Predictions of a model fitted to DFT

Calculations on In$_{15}$Ir$_9$Pt$_6$Ta$_{10}$ [C2/m, monoclinic] with ML-r2SCAN yield an estimated E$_g$ of 0.00 eV.